Learned estimates of DFT results (not first-principles results)

amorphous (HfO2)0.362(TiO2)0.287(ZrO2)0.287(Al2O3)0.064 | ML-r2SCAN+rVV10 (remark: a learned potential made the glass) | formation energy per atom: -3.54 eV per atom
amorphous C77Si18N5 at 3.108 g/cm³ | ML-r2SCAN+rVV10 (remark: a learned potential made the glass) | formation energy per atom: 0.48 eV per atom
amorphous Co92Y5Cr3 | ML-r²SCAN (remark: a learned potential made the glass) | formation energy per atom: 0.10 eV per atom
amorphous Cu78Si22 oxide | ML-r2SCAN+rVV10 (remark: a learned potential made the glass) | formation energy per atom: -1.67 eV per atom
non-crystalline Zr<sub>0.48</sub>Sr<sub>0.36</sub>Si<sub>0.09</sub>Hf<sub>0.07</sub>O<sub>x</sub>N<sub>y</sub> (N/(N+O) = 0.36) | ML-r2SCAN+rVV10 (remark: a learned potential made the glass) | formation energy per atom: -2.73 eV per atom
amorphous Si0.48Al0.33B0.19O1.399N0.228 | ML-r2SCAN+rVV10 (remark: a learned potential made the glass) | formation energy per atom: -2.63 eV per atom
amorphous (TiO2)0.79(SnO2)0.21 | ML-r2SCAN+rVV10 (remark: a learned potential made the glass) | formation energy per atom: -3.00 eV per atom
amorphous Si50Hf34Y16 oxide | ML-r2SCAN+rVV10 (remark: a learned potential made the glass) | formation energy per atom: -3.34 eV per atom
amorphous B76Y16Si8 oxide | ML-r2SCAN+rVV10 (remark: a learned potential made the glass) | formation energy per atom: -2.81 eV per atom
amorphous Si70Ca22Zr8 oxynitride with 44% N | ML-r2SCAN+rVV10 (remark: a learned potential made the glass) | formation energy per atom: -2.26 eV per atom
amorphous Ba25As36Se39 | ML-r2SCAN+rVV10 (remark: a learned potential made the glass) | formation energy per atom: -0.81 eV per atom
amorphous Co47Mg18Si22B13 | ML-r²SCAN (remark: a learned potential made the glass) | formation energy per atom: -0.12 eV per atom
amorphous Co86Zr14 oxide | ML-r2SCAN+rVV10 (remark: a learned potential made the glass) | formation energy per atom: -1.96 eV per atom
amorphous (ZrO2)0.947(Y2O3)0.053 | ML-r2SCAN+rVV10 (remark: a learned potential made the glass) | formation energy per atom: -3.69 eV per atom
amorphous (Na2O)0.216(GeO2)0.365(HfO2)0.284(La2O3)0.135 | ML-r2SCAN+rVV10 (remark: a learned potential made the glass) | formation energy per atom: -2.79 eV per atom
amorphous Y41Sb24Te35 | ML-r2SCAN+rVV10 (remark: a learned potential made the glass) | formation energy per atom: -1.00 eV per atom